compound & symmetry & case & method & remark & result \\
\hline
V-Re compound V$_{5}$Re$_{7}$ & C2/m & - & ML-DFT-r2SCAN & - & ω$_{p}$ 5.14 eV \\
amorphous Fe66Zr24Y10 & - & - & ML-DFT-r2SCAN & a learned potential made the glass & formation energy relative to the pure elements 0.08 eV per atom \\
NbO(PO4) & P21/c & interstitial H & ML-DD-RSH-CAM & further charges may be stable & trap level E$_{t}$ − E$_{v}$ (1+/0) 4.78 eV \\
TiMo2B2 & P4/mbm & Mo and Ti on each other's sites, charge: 0 & ML-DFT-r2SCAN & - & E$_{f}$ (close antisite pair) 0.36 eV \\
Al$_{2}$O$_{3}$–TeO$_{2}$ glass (70.9 mol% Al$_{2}$O$_{3}$, 29.1 mol% TeO$_{2}$) & - & - & ML-r2SCAN+rVV10 & a learned potential made the glass & formation energy relative to the pure elements -2.81 eV per atom \\
tungsten molybdenum nitride (WMo$_{3}$N$_{6}$) & P6$_{3}$/mcm & - & ML-DFT-HSE06 & - & predicted E$_{g}$ 0.03 eV \\
Ti-Ni-In-Ga compound TiNiInGa & F$\bar{4}$3m & - & ML-DFT-r2SCAN & - & formation energy from the elements -0.26 eV per atom \\
a-Si$_{0.9}$Al$_{0.1}$O$_{1.95}$/ML MoS$_{2}$ heterojunction & - & - & ML-r2SCAN with hybrid band edges & a learned potential made the glass; this method failed a lab check & conduction-band offset ΔE$_{c}$ (insulator relative to the semiconductor) 3.09 eV \\